The numbers that follow are not calculations or measurements: all are machine-learned estimates of what the specified method would give. Some random noise has been added.

For reference, the ML-estimated r2SCAN segregation energy (minimum dopant energy over interface sites minus its energy within the semiconductor) for Mn at an interstitial site at the HfRh/Si(111) interface (remark: an idealized interface) is -2.8 eV.
The entry for the Cr3Ge (A15)/Ge(111) heterointerface hosting an interstitial H atom (remark: an idealized interface) records the ML-estimated r2SCAN interfacial segregation energy as -1.75 eV.
According to ML-estimated r2SCAN, the segregation energy (negative when the best interface site is more stable than a site inside the semiconductor) for the Ca (fcc)/Si(111) interface with a substitutional B atom (remark: an idealized interface) equals -0.22 eV.
Method: ML-estimated r2SCAN; property: segregation energy (energy change on moving the dopant from inside the semiconductor to its most stable interface site); structure: the Zn interstitial at the Nb/SiGe(110) interface (remark: an idealized interface); value: -3.1 eV.
Note that the ML-estimated r2SCAN interface segregation energy (lowest-energy interface site minus semiconductor bulk site) for one Se atom in place of a host Si atom at the interface between Mo and Si(111) (remark: an idealized interface) is -2.33 eV.
Property: interfacial segregation energy (energy at the preferred interface site, taking the semiconductor interior as zero); system: Al on a host lattice site at the interface between ZrIr3 and Si(111) (remark: an idealized interface); ML-estimated r2SCAN value: about -1.3 eV.
Note on one Zn atom in an interstitial position at an interface site in the amorphous Y0.9Hf0.1O1.55/SiGe3(001) stack (remark: an idealized interface; a learned potential made the glass): interfacial segregation energy with ML-estimated r2SCAN is about -1.64 eV.
For Pt at an interstitial site at the Yb (fcc)/Si(110) interface (remark: an idealized interface), the interfacial dopant segregation energy at the ML-estimated r2SCAN level of theory is -2.93 eV.
This section concerns a single S atom replacing Si in the interfacial region of Hf5Ge3/Si(110) (remark: an idealized interface), whose segregation energy (energy change on moving the dopant from inside the semiconductor to its most stable interface site) in ML-estimated r2SCAN is -3.1 eV.
Question: For the Zr_i defect where ScAs meets Si(001) (remark: an idealized interface), what is the interfacial segregation energy (energy at the preferred interface site, taking the semiconductor interior as zero) in ML-estimated r2SCAN? Answer: -1.7 eV.
The entry for substitutional Al at the buried interface of Cr-covered Si(111) (remark: an idealized interface) records the ML-estimated r2SCAN interface segregation energy (referenced to the dopant inside the semiconductor, negative if the best interface site attracts it) as -1.66 eV.
